Machine-learning estimates for known or invented materials

Within ML-r²SCAN with hybrid band edges, amorphous Ta0.7Mg0.3O2.05 on InP (remark: a learned potential made the glass; this method failed a lab check) is found to have a conduction-band offset (Ta0.7Mg0.3O2.05 minus InP) of 2.2 eV.
Within ML-r²SCAN with hybrid band edges, an Y0.6Nd0.4O1.7/4H-SiC gate stack (remark: a learned potential made the glass; this method failed a lab check; 4f levels left out) is found to have a conduction-band offset (Y0.6Nd0.4O1.7 minus 4H-SiC) of 0.0 eV.
a P0.8Al0.2O2.3/single-layer MoS2 gate stack was studied in ML-r²SCAN with hybrid band edges (remark: a learned potential made the glass; this method failed a lab check), where its conduction-band offset (P0.8Al0.2O2.3 minus MoS2) equals 2.9 eV.
amorphous Nb2O5 on SiGe3 was studied in ML-r²SCAN with hybrid band edges (remark: a learned potential made the glass; this method failed a lab check), where its conduction-band offset (Nb2O5 minus SiGe3) equals 0.6 eV.
Within ML-r²SCAN with hybrid band edges, amorphous Zr0.6Tm0.4O1.8 on monolayer MoSe2 (remark: a learned potential made the glass; this method failed a lab check; 4f levels left out) is found to have a conduction-band offset (Zr0.6Tm0.4O1.8 minus MoSe2) of 2.1 eV.
a GaNdO3/4H-SiC gate stack was studied in ML-r²SCAN with hybrid band edges (remark: a learned potential made the glass; this method failed a lab check; 4f levels left out), where its conduction-band offset (GaNdO3 minus 4H-SiC) equals -0.1 eV.
amorphous Be0.6Y0.4O1.2 on 4H-SiC was studied in ML-r²SCAN with hybrid band edges (remark: a learned potential made the glass; this method failed a lab check), where its conduction-band offset (Be0.6Y0.4O1.2 minus 4H-SiC) equals 1.0 eV.
Within ML-r²SCAN with hybrid band edges, a Pr0.6Y0.4O1.5/GaN gate stack (remark: a learned potential made the glass; this method failed a lab check; 4f levels left out) is found to have a conduction-band offset (Pr0.6Y0.4O1.5 minus GaN) of 1.4 eV.